Estimated by a model fitted to DFT

Q: What does ML-predicted HSE06 give for magnesium on the hafnium site next to interstitial cobalt in monoclinic HfO2?
A: The binding energy associated with Mg_Hf(-2) + Co_i(0) → Mg_Hf–Co_i(-2) is 0.64 eV.

Task: estimate the ML-estimated HSE06 result for a nearest-neighbor pair of a H_i interstitial and magnesium replacing an indium atom in InGaZnO4 (P2/m) (an ordered alloy).
Answer: binding energy (positive if they attract) (Mg_In(-1) + H_i(+1) → Mg_In–H_i(0)) 0.69 eV

Q: What does ML-HSE06 give for substitutional Al on the Si sublattice next to Ta substituting for Si in β-Si3N4?
A: The complex binding energy with E_F at the conduction band's bottom is -0.91 eV.

Q: What does ML-HSE06 give for the N_i defect with a single K atom replacing Mo as its nearest neighbour in bulk 2H-MoS2?
A: The binding energy (positive if they attract) (K_Mo(-1) + N_i(+1) → K_Mo–N_i(0)) is 1.45 eV.

Task: estimate the ML-estimated HSE06 result for interstitial F next to interstitial Mn in wurtzite GaN (P63mc).
Answer: binding energy (attraction positive) for F_i(-1) + Mn_i(+2) → F_i–Mn_i(+1) 1.47 eV

Q: What does ML-estimated HSE06 give for a Co_i interstitial beside boron substituting for indium in bixbyite In2O3?
A: The binding energy (positive if they attract) (between neutral defects) is 0.88 eV.

Q: What does ML-estimated HSE06 give for one Ni atom in an interstitial position adjacent to an extra Co atom between lattice sites in silicon?
A: The stabilization energy of the pair in Co_i(0) + Ni_i(0) → Co_i–Ni_i(0) is 0.18 eV.

Task: estimate the ML-predicted HSE06 result for the C_N-Na_B pair in cubic BN.
Answer: reaction energy gain for C_N(-1) + Na_B(0) → C_N–Na_B(-1) 1.4 eV

Q: What does ML-estimated HSE06 give for an empty C lattice site in the first coordination shell of one Ag atom in place of a host Si atom in 4H-SiC?
A: The energy lowering upon pairing, Ag_Si(-1) + v_C(+2) → Ag_Si–v_C(+1) is 3.58 eV.

Task: estimate the estimated HSE06 result for interstitial H next to a single W atom replacing Zr in monoclinic ZrO2.
Answer: stabilization energy of the pair in W_Zr(+1) + H_i(-1) → W_Zr–H_i(0) 1.1 eV

Task: estimate the ML-estimated HSE06 result for Fe at an Al site next to an Y_Al substitution in α-Al2O3.
Answer: binding energy (positive if they attract) (Fe_Al(0) + Y_Al(0) → Fe_Al–Y_Al(0)) 0.17 eV

Q: What does ML-predicted HSE06 give for the Ga_Al-Fe_i pair in 2H-AlN?
A: The charge-neutral pair binding energy is 0.11 eV.

Q: What does ML-estimated HSE06 give for Li replacing a Hf atom beside an Al_Zr substitution in Hf0.5Zr0.5O2 in hafnia's polar orthorhombic form, with Hf and Zr in alternate (001) planes?
A: The defect-pair binding energy for Al_Zr(-1) + Li_Hf(-1) → Al_Zr–Li_Hf(-2) is 0.71 eV.

Task: estimate the estimated HSE06 result for In on the Zr site next to Sn in place of one Zr atom in zircon, ZrSiO4.
Answer: binding energy for In_Zr(0) + Sn_Zr(+1) → In_Zr–Sn_Zr(+1) 0.08 eV

Q: What does ML-estimated HSE06 give for the In_Al-Mo_Al complex in rhombohedral LaAlO3?
A: The binding energy at E_F = mid-gap is 0.05 eV.

Q: What does ML-estimated HSE06 give for the first-neighbour pair formed by the C interstitial and the O_Si substitutional defect in zinc-blende SiGe (F-43m) (an ordered alloy)?
A: The equilibrium binding energy at mid-gap is 2.38 eV.

Q: What does ML-estimated HSE06 give for substitutional Ta on the Ga sublattice paired with a Zr_Ga substitution in zinc-blende GaAs?
A: The binding energy associated with Ta_Ga(+1) + Zr_Ga(+1) → Ta_Ga–Zr_Ga(+2) is -0.18 eV.

Task: estimate the surrogate HSE06 result for an extra F atom between lattice sites directly beside Be on the Ge sublattice in germanium.
Answer: binding energy of the -1 complex 1.25 eV

Q: What does surrogate HSE06 give for the Hf_Si-Zr_Si pair in hafnon, HfSiO4?
A: The defect-pair binding energy for Hf_Si(+1) + Zr_Si(+1) → Hf_Si–Zr_Si(+2) is 0.2 eV.

Q: What does ML-predicted HSE06 give for a complex of N at an interstitial site and the Ga-on-Zn substitution at nearest-neighbour separation in wurtzite ZnO?
A: The fixed-charge binding energy (q = 0) is 0.88 eV.

Q: What does ML-estimated HSE06 give for Ga on the O sublattice with one Ge atom in place of a host Si atom as its nearest neighbour in Si2N2O (Cmc21)?
A: The binding energy when E_F lies at the valence band's top is 1.13 eV.

Q: What does ML-estimated HSE06 give for In on the Mg sublattice next to H at an interstitial site in rock-salt MgO?
A: The binding energy (positive if they attract) (Fermi level at the valence band's top) is -0.49 eV.

Q: What does ML-predicted HSE06 give for the Sc_Ga-O_i pair in beta-Ga2O3 (C2/m)?
A: The E_B (neutral) is 0.37 eV.

Q: What does ML-HSE06 give for As on C's site next to interstitial Co in C (Fd-3m)?
A: The energy released by the reaction As_C(+1) + Co_i(-1) → As_C–Co_i(0) is 2.31 eV.

Q: What does ML-estimated HSE06 give for one Lu atom in place of a host Be atom and the As-on-O substitution side by side in wurtzite BeO?
A: The complex binding energy for total charge +3 is -0.19 eV.

Q: What does estimated HSE06 give for the Sn_La-Y_La pair in hexagonal La2O3 (P-3m1)?
A: The binding energy for E_F pinned at mid-gap is 0.17 eV.

Q: What does ML-HSE06 give for P on the O site paired with a Ti vacancy in anatase TiO2 (I41/amd)?
A: The binding energy (positive if they attract) (P_O(+5) + v_Ti(0) → P_O–v_Ti(+5)) is 4.64 eV.